props['Sn3Ge2S6']['ML-estimated thermal conductivity'] = '0.74 W/(m K)'